These calculated values have been blurred a little, so none is exact.

For reference, the approximate r2SCAN meta-GGA unrelaxed work of separation for a Sn<sub>3</sub>Sc gate on a-SiO<sub>2</sub> (remark: a learned potential made the glass) is about 0.12 J/m².
[approximate HSE06 hybrid DFT] The migration barrier (along [0 0 1]) for Va<sub>Hf</sub>-mediated Mg<sub>Hf</sub> diffusion in polar orthorhombic hafnium dioxide (Pca2<sub>1</sub>, 6- charge state) (remark: The guest and the vacancy have formal charges of one sign, so they may repel, and be kept together only by the definition) is 1.92 eV.
For As substituting for Si in plane 4 (site 1, 4 Si neighbors) at the a-Pt<sub>0.50</sub>Si<sub>0.50</sub>/Si interface, sample 3, the segregation energy from the bulk at the approximate r²SCAN (VASP, relaxed, cells: 2, spin orbit: False) level of theory is about -0.83 eV.
Approximate HSE06 hybrid DFT binding energy (positive if they attract) (between neutral defects) for a H<sub>i</sub>-Zr<sub>Hf</sub> pair in m-hafnium dioxide: 0.63 eV.
Note that the approximate r²SCAN+rVV10 with HSE06 band edges hole barrier from the lower sheet into the upper for a ZrSe<sub>2</sub>/PdSe<sub>2</sub> van der Waals heterostructure (remark: this method failed a lab check: barrier for holes) is about 0.0 eV.
With the approximate HSE06 hybrid DFT functional, the segregation energy (from the interior of Al0.25Ga0.75N) for interfacial Sc occupying Al or Ga lattice sites in the Al<sub>0.25</sub>Ga<sub>0.75</sub>N/GaN(0001) heterostructure (at a coverage of 2.85 × 10¹⁴ atoms cm⁻²) works out to about 0.1 eV.
Estimated migration barrier (within the (0 0 1) plane) for Ag migration by the vacancy mechanism in Ti (P63/mmc, hcp, on Ti's site, paired with a vacancy of Ti) (approximate r2SCAN meta-GGA): about 0.9 eV.
Modelling C on Al's site next to F on O's site in alpha-Al2O3 (R-3c) (remark: C_Al–F_O(-3) has rearranged away from the named sites; C_Al–F_O can rearrange into a lower defect; the host may rearrange around C_Al(-3)) with approximate HSE06 hybrid DFT, one finds that the binding energy (positive if they attract) (C_Al(-3) + F_O(0) → C_Al–F_O(-3)) is about 5.7 eV.
Result for a Mo<sub>0.25</sub>W<sub>0.75</sub>Te<sub>2</sub>/PtTeS van der Waals heterostructure (remark: unreliable, as it has next to no gap), approximate r²SCAN+rVV10 with HSE06 band edges level, electron barrier from the lower sheet into the upper: 1.49 eV.
Approximate r2SCAN meta-GGA | a largely disordered HfV gate on a-ZrO<sub>2</sub>, with 7 O/nm² at the interface (remark: a learned potential made the glass) | unrelaxed work of separation | 3.2 J/m²
